# Predictions of a model fitted to DFT for real and hypothetical materials (not first-principles results)

TbHg(110) [Pm-3m]/Si(111) [Fd-3m] junction, lattice match 2; ML-r2SCAN+rVV10 (remark: this method failed a lab check); W_sep 2.55 J/m2